Estimates, from a fitted model

The ML-estimated electrical resistivity of BCrOP has a value of 66 μΩ cm.